ML estimates for known or invented materials (not simulated directly).

Within ML-r2SCAN+rVV10, As2CaO4 (space group C2) is found to have a m_h* of 3.10 mₑ.
Br2Ca2Cl3Rb (space group R3) was studied in ML-r2SCAN+rVV10, where its m_h* equals 5.7 mₑ.